Neural-network predictions for materials that may not exist:

ML-HSE06 hybrid DFT run on PuNpSr₂O₆ in No. 14 finished: optical dielectric constant = 4.3
ML-HSE06 hybrid DFT run on V₂CuBaO₇ in No. 62 finished: optical dielectric constant = 3.8
ML-r2SCAN+rVV10 run on amorphous Si₀.₈₂W₀.₁₁Al₀.₀₇O₁.₂₆₃N₀.₅₄₁ (remark: a learned potential made the glass) finished: formation energy E_f = -2.2 eV atom⁻¹
ML-r2SCAN+rVV10 run on Na₂K₂P₂S₆ in No. 12, T = 300 K finished: lattice thermal conductivity without isotope scattering = 0.9 W/m-K
ML-r2SCAN+rVV10 with HSE06 band edges run on P63/mmc InSe(0001) on Pmna PdP2O6(210) finished: valence-band offset (InSe minus PdP₂O₆) = 1.5 eV
ML-r2SCAN meta-GGA run on NiSmAsO in No. 129 finished: bulk modulus B = 97 GPa
ML-r2SCAN meta-GGA run on Mg₂Au/InGaAs₂(001) Schottky contact finished: energy per unit interface area = 0.4 J/m^2
ML-r2SCAN meta-GGA run on LiRbGa6Ge2Sb4 in Pm, temperature: 300 finished: r2SCAN-BTE orientationally averaged lattice thermal conductivity at 300 K in the isotopically pure limit = 1.6 W/m-K
ML-r2SCAN+U+rVV10 run on MnKBr₄ in No. 2 finished: ΔE_f = -1.2 eV atom⁻¹
ML-HSE06 hybrid DFT run on HfSiO₄ in No. 65, (1 0 0)-oriented surface, from the bulk band edges finished: VBM depth below vacuum = 8.5 eV
ML-r2SCAN meta-GGA run on Ba2SnH4 in Pnma finished: ε(0) = 17
ML-r2SCAN meta-GGA run on Ta₂Sc₁₂Zr₁₀N₁₅ in No. 74 finished: predicted band gap = 0.0 eV
ML-r2SCAN+rVV10 run on C6H5AgN2S in P212121 finished: bulk modulus B = 16 GPa
ML-HSE06+SOC run on Hg₀.₃₁₂₅Zn₀.₅Mg₀.₁₈₇₅Se/In₀.₄₃₇₅Al₀.₅Ga₀.₀₆₂₅As₀.₃₇₅P₀.₆₂₅ heterojunction, (110) orientation, at the in-plane lattice constant of InP (remark: this method failed a lab check) finished: conduction-band offset (In₀.₄₃₇₅Al₀.₅Ga₀.₀₆₂₅As₀.₃₇₅P₀.₆₂₅ minus Hg₀.₃₁₂₅Zn₀.₅Mg₀.₁₈₇₅Se) = 0.6 eV
ML-r2SCAN meta-GGA run on TiGeF₆ in No. 198, (1 0 0)-oriented surface finished: VBM depth below vacuum = 8.7 eV
ML-r2SCAN+rVV10 with HSE06 band edges run on P-3m1 La2O2Se(01-11) on C2/m As2Te3(001) finished: valence-band offset (La₂O₂Se minus As₂Te₃) = -0.7 eV
ML-HSE06 hybrid DFT run on BiMgBaF in No. 129, Ga incorporated on the Mg sublattice (remark: further charges may be stable) finished: donor level (0/1+) above E_v = 1.1 eV
ML-r2SCAN meta-GGA run on Mg₂GeO₄ in No. 70, (0 1 1)-oriented surface, from the bulk band edges finished: VBM depth below vacuum = 6.4 eV
ML-r2SCAN meta-GGA run on Al₃SrB in No. 47, (0 1 0)-oriented surface finished: E_surf = 1.1 J/m^2
ML-HSE06 hybrid DFT run on Sr2MnZrO6 in R-3 finished: predicted band gap = 3.6 eV
ML-HSE06 hybrid DFT run on amorphous Ge₃₄Al₁₀As₁₃Se₄₃ (remark: a learned potential made the glass) finished: predicted electronic band gap ignoring tail states = 1.9 eV
ML-r2SCAN with HSE06 band edges run on Ir₂S₃ in No. 60, vanadium incorporated on the Ir sublattice (remark: further charges may be stable) finished: acceptor level (1-/0) above E_v = 1.0 eV
ML-HSE06+SOC run on CdSe/In0.9375Ga0.0625As on GaAs(001) (remark: this method failed a lab check) finished: valence-band offset (CdSe minus In₀.₉₃₇₅Ga₀.₀₆₂₅As) = -0.9 eV
ML-r2SCAN, quasi-harmonic to first order run on Re₆CoVNb in No. 51 finished: r²SCAN orientation-averaged coefficient of linear thermal expansion at 300 K = 6 ×10⁻⁶ K⁻¹